Q: What does ML-HSE06 + spin-orbit coupling give for the In₀.₅Ga₀.₅As₀.₉₃₇₅Sb₀.₀₆₂₅–Al₀.₆₂₅Ga₀.₃₇₅As₀.₅Sb₀.₅ heterointerface on a (001) GaSb substrate (remark: this method failed a lab check)?
A: The electron barrier from the first layer into the second is 1.00 eV.